- Pd(001) on top of NbB(111): ML-r2SCAN+rVV10 (remark: this method failed a lab check) ideal work of separation 4.6 J/m2